AlGe₄Ni₁₅ (space group P4/mmm) / ML-DFT-r2SCAN / intraband plasma frequency 1.81 eV
Pt₆Rh₇Ru (space group Immm) / ML-DFT-r2SCAN / intraband plasma frequency 6.41 eV
FeNi4Al6 (space group Immm) / ML-DFT-r2SCAN / intraband plasma frequency 3.52 eV
Mg2Pt3B (space group P4332) / ML-DFT-r2SCAN / intraband plasma frequency 3.00 eV
CaGeTe (space group C2/m) / ML-r²SCAN+rVV10 / intraband plasma frequency 1.81 eV
Ag₆Co₆LiSc₉ (space group P-4m2) / ML-DFT-r2SCAN / intraband plasma frequency 2.80 eV
CuLaRhSn₂ (space group R-3m) / ML-DFT-r2SCAN / intraband plasma frequency 4.48 eV
Rh₂Si₂Y (space group P4/nmm) / ML-DFT-r2SCAN / intraband plasma frequency 4.16 eV
PdSb2 (space group I4/mcm) / ML-DFT-r2SCAN / intraband plasma frequency 5.58 eV
Mg₃Pb₃Sr (space group Cmmm) / ML-DFT-r2SCAN / intraband plasma frequency 3.79 eV
AsTe₄Y₅ (space group I4/mmm) / ML-r²SCAN+rVV10 / intraband plasma frequency 3.89 eV
CdY₂Zn₁₆ (space group Fddd) / ML-DFT-r2SCAN / intraband plasma frequency 4.49 eV